Calculated results with some random noise added

formula	symmetry	case	method	remark	result
3C-SiC	F-43m	vacancy of C next to interstitial H	approximate HSE06	-	binding energy (positive if they attract) (between neutral defects) 2.6 eV
HfO2	Pca21	nearest-neighbor pair of yttrium in place of one hafnium atom and a Si_Hf substitution	approximate HSE06	-	charge-conserving binding energy for Si_Hf(+1) + Y_Hf(-1) → Si_Hf–Y_Hf(0) 0.76 eV
wurtzite BeO	-	F on O's site next to Li on Be's site	approximate HSE06	-	binding energy for E_F pinned at the valence band's top 0.73 eV
alpha-quartz SiO2	P3221	Ge on Si's site next to interstitial H	approximate HSE06	-	binding energy associated with Ge_Si(0) + H_i(-1) → Ge_Si–H_i(-1) 0.87 eV
wurtzite GaN	-	single O atom replacing N adjacent to O at a site normally held by N	approximate HSE06	-	binding energy (positive if they attract) (Fermi level at the valence band's top) -0.43 eV
rhombohedral LaAlO3	R-3c	nearest-neighbour pair of F occupying one O site and the Sr-on-La substitution	approximate HSE06	-	energy lowering upon pairing, F_O(+1) + Sr_La(-1) → F_O–Sr_La(0) 0.19 eV
corundum (Al2O3)	-	La on Al's site next to Ti on Al's site	approximate HSE06	-	binding energy (positive if they attract) (La_Al(0) + Ti_Al(0) → La_Al–Ti_Al(0)) -0.07 eV
diamond cubic Si	Fd-3m	Te-on-Si substitution in the first coordination shell of substitutional Sb on the Si site	approximate HSE06	-	complex binding energy for total charge +1 0.32 eV
diamond	-	complex of the Be_C substitutional defect and Si substituting for C at nearest-neighbour separation	approximate HSE06	-	binding energy (positive if they attract) (Fermi level at the conduction band's bottom) -1.78 eV
cubic Sc2O3	-	Al on Sc's site next to a vacancy of Sc	approximate HSE06	-	binding energy with pair and constituents neutral 0.24 eV
β-Si3N4	-	V_N defect with O at a site normally held by N as its nearest neighbour	approximate HSE06	the host may rearrange around O_N–v_N(-4); O_N–v_N(-4) may not be converged; the host may rearrange around O_N(-3); some electrons of O_N(-3) may be the host's own	pair binding energy (O_N(-3) + v_N(-1) → O_N–v_N(-4)) 0.85 eV
zinc-blende GaAs	-	Ga on As's site next to O on As's site	approximate HSE06	the host may rearrange around O_As(-1)	Fermi-level-dependent binding energy at the conduction band's bottom 0.58 eV
hexagonal BN	-	Al on B's site next to a vacancy of B	approximate HSE06	Al_B–v_B(-3) has rearranged away from the named sites; Al_B–v_B(-3) may not be converged; v_B(-3) may not be converged; v_B can rearrange into a lower defect	binding energy (positive if they attract) (Al_B(0) + v_B(-3) → Al_B–v_B(-3)) 1.79 eV
β-Ga2O3	-	single H interstitial immediately neighbouring In on the Ga sublattice	approximate HSE06	-	binding energy (attraction positive) for In_Ga(0) + H_i(+1) → In_Ga–H_i(+1) -0.2 eV
HfZrO4	Pc	Si atom occupying a Hf site beside La replacing a Hf atom, an ordered alloy	approximate HSE06	La_Hf–Si_Hf(-1) can rearrange into a lower defect	binding energy with the Fermi level at mid-gap 0.49 eV
rock-salt MgO	-	Li occupying one Mg site with Al occupying one Mg site as its nearest neighbour	approximate HSE06	-	binding energy (positive if they attract) (Al_Mg(+1) + Li_Mg(-1) → Al_Mg–Li_Mg(0)) 0.45 eV